Surrogate-model predictions

ML-r2SCAN gives migration of the palladium interstitial in monoclinic hafnium oxide (net charge 0) a migration barrier of 2.34 eV.
surrogate HSE06 gives substitutional silver neighboring carbon at an interstitial site (Ag_Si–C_i) in diamond cubic silicon (Fd-3m) (remark: shallow levels aren't counted) an acceptor level (0/-) above Ev of 0.63 eV.
ML-estimated HSE06 gives a platinum-on-silicon substitution neighboring fluorine at an interstitial site (Pt_Si–F_i) in 4H-silicon carbide (remark: shallow levels aren't counted) a donor level (+/0) above Ev of 0.92 eV.
estimated r2SCAN gives migration of the cobalt interstitial in tetragonal zirconia (singly positive) a migration barrier of 2.04 eV.